Estimates, from a fitted model

Columns: ML-estimated band gap [eV]; ML-estimated heat of formation [eV/atom]; ML-estimated thermal conductivity λ [W/(m K)]; ML-estimated elastic modulus [GPa]; ML-estimated Debye temperature Θ_D [kelvins]
Cd$_{0.02}$In$_{0.98}$Te$_{0.05}$As$_{0.95}$: 0.55 -0.28 8 66 236
Ba$_5$(Bi$_7$O$_{13}$)$_2$: 2.77 -1.68 1.3 61 207
Na$_6$FePS$_5$Cl$_4$: 2.34 -1.40 1.1 30.7 257
SrCa$_3$Mn$_8$As$_2$P$_6$: 0.80 -0.88 3.2 96 331
IrAs$_{0.4}$P$_{0.6}$S: 1.67 -0.76 14 279 404
CsBSeO: 3.63 -1.72 1.2 16.4 134
Ge$_{0.77}$Sn$_{0.23}$O$_2$: 4.25 -1.96 26 311 661
Nb$_2$AgPO$_{10}$: 2.34 -2.23 2.3 86 362
Eu$_2$PSbSe$_5$: 1.50 -1.14 0.9 41.3 183
RbKS: 2.85 -1.30 1.6 23.6 201
Ga$_{0.98}$B$_{0.02}$AgSe$_2$: 1.83 -0.50 0.8 48.8 200
Dy(AlH4)3: 4.27 -0.15 4.7 58 475
Sn$_{0.09}$Ge$_{0.91}$: 0.49 0.00 7.0 104 335
K$_2$Y$_2$Sb$_2$Se$_9$: 1.44 -1.12 0.8 34.7 185
Ga$_{1.2}$Cu$_{0.9}$Se$_{2.1}$: 1.59 -0.60 4.8 77 261
Sr$_6$SnO$_8$: 4.26 -2.90 2.9 141 412